# Surrogate-model predictions (not simulated directly)

Compound; Symmetry; Functional; Electron band mass [mₑ]
Be1 F6 Ge1; R-3; ML-DFT (r2SCAN); 0.73
Al1 F12 K1 Rb1 Sc1 Tl4; P-1; ML-DFT (r2SCAN); 0.76
Sr2ScWO6; P21/c; ML-r²SCAN+U; 0.90
F6 Mn1 Rb2 Zn1; Fm-3m; ML-r²SCAN+U; 0.47
Ba1 Hg1 Mn1 Te3; P3m1; ML-r²SCAN+rVV10; 0.29
Bi2 H13 I1 O6 Tc16; P-1; ML-r²SCAN+rVV10; 3.3
Bi2 Se1 Te2; P21/m; ML-r²SCAN+rVV10; 0.222
Li6ZnIn2Se10; P-42m; ML-DFT (r2SCAN); 0.42
C18H14ClN3O3; P-1; ML-r²SCAN+rVV10; 8.5
ordered Be2ZnCd2Te2.5Se2.5; R3m; ML-DFT (r2SCAN); 0.196
KAcTe2; R-3m; ML-r²SCAN+rVV10; 0.49
S2 Sb1; P21; ML-r²SCAN+rVV10; 0.48
Br3 La3 N2; P63/mmc; ML-r²SCAN+rVV10; 1.22
ordered Ba0.5Sr0.5ZnTeSe; P-421m; ML-r²SCAN+rVV10; 0.258
Ga1 Lu1 O5 Sr2; P21/c; ML-r²SCAN+U; 0.42
Cs2 Cu2 F12 Mg1 Mn1; C2/m; ML-r²SCAN+U; 10.7
ordered Rb2NpSn0.5Ge0.5Se4; R3; ML-r²SCAN+rVV10; 7.9
Tl2Zn4S7; P21/c; ML-r²SCAN+rVV10; 0.230
Cu1 O8 V2 Zn2; P-1; ML-r²SCAN+U; 14.0
K1 O5 Rb1 Sm1 Ta1; P4/nmm; ML-DFT (r2SCAN); 0.73
Cs2 Ge2 Ni1 Pt2 Se9; P21/m; ML-r²SCAN+rVV10; 1.02
Cs1 In3 O5 S36 W19; P1; ML-r²SCAN+rVV10; 3.5
In4 Mg1 Ni1 O8; Cccm; ML-DFT (r2SCAN); 0.260
Ba3 O8 Ta2; R-3m; ML-DFT (r2SCAN); 0.48
Br6 Na5 Rb1; C2/m; ML-r²SCAN+rVV10; 0.34
Ca1 Mg3 O12 Si4; P1; ML-r²SCAN+U; 0.46
In1 Na3 O6 Sc2; C2/m; ML-DFT (r2SCAN); 0.54
O6 Pa2 Zn1; Immm; ML-DFT (r2SCAN); 3.5
Al7 O22 Sb3 Sn2; P2; ML-DFT (r2SCAN); 0.39
Ca1 F5 K2 Li1; Cmc21; ML-r²SCAN+rVV10; 0.63
ordered Cd0.5Zn0.5Se; Pmn21; ML-DFT (r2SCAN); 0.116
F4 K2 Pt1; P4/mmm; ML-r²SCAN+rVV10; 1.74